# ML estimates

Crystal & Functional & Remark & E [GPa] \\
\hline
amorphous 68.8SiO2-27.1BaO-4.2Y2O3 (mol%) & ML-r2SCAN+rVV10 & a learned potential made the glass & 59 \\
amorphous Ta34Ni33B17W16 alloy & ML-r2SCAN meta-GGA & a learned potential made the glass; the modulus is about 15% above a fully relaxed glass's & 196 \\
amorphous Zr44Ti37Si10Al9 oxide & ML-r2SCAN+rVV10 & a learned potential made the glass & 124 \\
a-B71C29 (2.656 g/cc) & ML-r2SCAN+rVV10 & a learned potential made the glass & 437 \\
amorphous Ni40W60 alloy & ML-r2SCAN meta-GGA & a learned potential made the glass; the modulus is about 15% above a fully relaxed glass's & 197 \\
amorphous 52.7TiO2-25.8TeO2-7.5Bi2O3-14SiO2 (mol%) & ML-r2SCAN+rVV10 & a learned potential made the glass & 72 \\
amorphous Y90B10 oxynitride with 90% N & ML-r2SCAN+rVV10 & a learned potential made the glass & 102 \\
amorphous Zr65Sn35 oxide & ML-r2SCAN+rVV10 & a learned potential made the glass & 133 \\
a-P89Ni11 (2.411 g/cc) & ML-r2SCAN+rVV10 & a learned potential made the glass & 80 \\
amorphous Se56As44 oxide & ML-r2SCAN+rVV10 & a learned potential made the glass & 41.6 \\
a-Y30B9Si10Te51 & ML-r2SCAN+rVV10 & a learned potential made the glass & 36.5 \\
a-Si0.78Zn0.12Ba0.1O1.339N0.294 & ML-r2SCAN+rVV10 & a learned potential made the glass & 79 \\
amorphous Bi56Ba44 oxide & ML-r2SCAN+rVV10 & a learned potential made the glass & 33.4 \\
amorphous Si78N19O3 at 2.651 g/cm³ & ML-r2SCAN+rVV10 & a learned potential made the glass & 146 \\
a-Si0.69Al0.24Nb0.07O1.441N0.316 & ML-r2SCAN+rVV10 & a learned potential made the glass & 104 \\
amorphous In70Al12Zn10Sn8 oxide & ML-r2SCAN+rVV10 & a learned potential made the glass & 112 \\
amorphous Hf63Zr20Ta10La7 oxynitride with 12% N & ML-r2SCAN+rVV10 & a learned potential made the glass & 141 \\
a-Hf0.43Sr0.31Y0.26O0.914N0.43 & ML-r2SCAN+rVV10 & a learned potential made the glass & 95 \\
amorphous Si59B41 oxynitride with 54% N & ML-r2SCAN+rVV10 & a learned potential made the glass & 127 \\
a-Te44Si31H25 (2.397 g/cc) & ML-r2SCAN+rVV10 & a learned potential made the glass & 41.5 \\
amorphous In46Sn32Ga22 oxide & ML-r2SCAN+rVV10 & a learned potential made the glass & 117 \\
amorphous 34.7Ta2O5-18.2Y2O3-34.7ZrO2-12.4Sc2O3 (mol%) & ML-r2SCAN+rVV10 & a learned potential made the glass & 115 \\
amorphous Ni80Hf20 oxynitride with 58% N & ML-r2SCAN+rVV10 & a learned potential made the glass & 119 \\
amorphous Ni80Al11Hf9 alloy & ML-r2SCAN meta-GGA & a learned potential made the glass; the modulus is about 15% above a fully relaxed glass's & 125 \\